Machine-learning estimates for known or invented materials (not simulated directly).

We ran ML-r²SCAN on the neutral Sc vacancy (V_Sc) in Sc2Ir3Si2 (Pbam, no. 55) (at the Sc-rich extreme) and found that its ΔEf without atomic relaxation is 4.5 eV.
When a neutral Ca vacancy in Ca2LaIr2 (Immm) (Ca-rich) is calculated with ML-r²SCAN, the ΔEf without atomic relaxation is 2.5 eV.